Rough figures, taken from calculations and perturbed at random

| crystal | space group | system | theory | remark | result |
|---|---|---|---|---|---|
| diamond-cubic silicon | - | diffusion of interstitial Cl, charge state +1 | approximate DFT (r2SCAN) | The program warned of excitonic_instability at the lowest form or on the highest hop, so an electronic state may not be the lowest; At the highest saddle the closed shell isn't the lowest electronic state | three-dimensional migration energy 2.49 eV |
| zinc-blende gallium phosphide | - | diffusion of interstitial K, charge state +1 | approximate DFT (r2SCAN) | - | three-dimensional migration energy 1.12 eV |
| fcc iridium | - | v_{Ir}-mediated Ru_{Ir} diffusion | approximate DFT (r2SCAN) | - | three-dimensional migration energy 2.68 eV |
| zinc-blende ZnSe | - | diffusion of interstitial Si, charge state +2 | approximate hybrid DFT (HSE06) | - | three-dimensional migration energy 0.51 eV |
| SrTiO3 | I4/mcm | Ru migration by the interstitial mechanism, tetragonal, charge +4, unpaired electrons: 2 | approximate DFT (r2SCAN) | The search reached its limit of time before it had tried every likely hop, so a lower path is likelier than usual; The test that the top is a first-order saddle didn't settle | three-dimensional migration energy 0.24 eV |
| TiO2 | P42/mnm | Si migration by the interstitial mechanism, rutile, charge +4 | approximate DFT (r2SCAN) | - | migration barrier along [0 0 1] 0.2 eV |
| SiC | P63mc | As migration by the vacancy mechanism, 4H, on Si's site, paired with a vacancy of Si, charge -2, unpaired electrons: 1 | approximate DFT (r2SCAN) | - | migration energy barrier Em parallel to the (0 0 1) plane 2.67 eV |
| CdTe | F-43m | Br migration by the interstitial mechanism, zinc-blende, charge +1 | approximate DFT (r2SCAN) | - | three-dimensional migration energy 0.84 eV |
| zinc-blende gallium arsenide | - | diffusion of interstitial Al, charge state +3 | approximate DFT (r2SCAN) | - | three-dimensional migration energy 0.51 eV |
| monoclinic zirconia | - | diffusion of interstitial Co, charge state +3, unpaired electrons: 2 | approximate DFT (r2SCAN) | If the spin changes on the way, to 4 unpaired electrons, the barrier in r2SCAN could be as low as 2.93 eV | migration energy barrier Em parallel to the (1 0 0) plane 3.17 eV |
| polar orthorhombic hafnium oxide | - | diffusion of interstitial H, charge state -1 | approximate hybrid DFT (HSE06) | - | migration barrier along [1 0 0] 1.17 eV |
| corundum alumina | - | v_{Al}-mediated Si_{Al} diffusion, charge state -2 | approximate DFT (r2SCAN) | - | migration energy barrier Em parallel to the (0 0 1) plane 2.06 eV |
| TiN | Fm-3m | C migration by the vacancy mechanism, rock-salt, on N's site, paired with a vacancy of N | approximate DFT (r2SCAN) | - | three-dimensional migration energy 4.91 eV |
| bixbyite yttrium oxide | - | v_{O}-mediated C_{O} diffusion, charge state 0 | approximate DFT (r2SCAN) | - | three-dimensional migration energy 2.64 eV |
| bixbyite scandium oxide | - | diffusion of interstitial Pt, charge state +2 | approximate DFT (r2SCAN) | - | three-dimensional migration energy 1.28 eV |
| β-gallium oxide | - | diffusion of interstitial Mg, charge state +2 | approximate DFT (r2SCAN) | - | migration barrier along [0 1 0] 0.64 eV |
| rutile tin dioxide | - | diffusion of interstitial F, charge state +1 | approximate hybrid DFT (HSE06) | - | migration barrier along [1 1 0] 1.74 eV |
| diamond-cubic germanium | - | diffusion of interstitial Zr, charge state +2, unpaired electrons: 2 | approximate DFT (r2SCAN) | - | three-dimensional migration energy 1.53 eV |
| diamond-cubic carbon | - | diffusion of interstitial Li, charge state +1 | approximate hybrid DFT (HSE06) | - | three-dimensional migration energy 1.76 eV |
| zinc-blende gallium antimonide | - | diffusion of interstitial H, charge state +1 | approximate hybrid DFT (HSE06) | - | three-dimensional migration energy 0.69 eV |
| zinc-blende ZnTe | - | diffusion of interstitial C, charge state -2 | approximate DFT (r2SCAN) | - | three-dimensional migration energy 0.56 eV |
| bulk 2H-tungsten diselenide | - | diffusion of interstitial N, charge state 0, unpaired electrons: 1 | approximate hybrid DFT (HSE06) | - | migration energy barrier Em parallel to the (0 0 1) plane 2.13 eV |
| zircon-type hafnium silicate | - | diffusion of interstitial F, charge state -1 | approximate hybrid DFT (HSE06) | - | migration barrier along [0 0 1] 0.1 eV |
| BeO | P63mc | Zr migration by the interstitial mechanism, wurtzite, charge +4 | approximate DFT (r2SCAN) | In r2SCAN a form with the displaced host atom further from the guest, or the host further rearranged, lies up to 0.1 eV below the lowest compact form | three-dimensional migration energy 1.73 eV |